Surrogate-model predictions

When the Mn$_\text{i}$–Sb$_\text{Si}$ center in Si-I is calculated with surrogate HSE06, the E$_b$ (neutral pair from neutral constituents, positive if bound) is 0.2 eV.
We ran ML-HSE06 on Ge on Si's site next to P on Si's site in alpha-quartz SiO2 (P3221) and found that its E$_b$ (neutral pair from neutral constituents, positive if bound) is 0.66 eV.